According to ML-r2SCAN, CsB (space group Pnma) has a bulk modulus B0 of 12.7 GPa.
According to ML-r2SCAN, Lu4In2Te2O15 (space group C2/c) has a bulk modulus B0 of 167 GPa.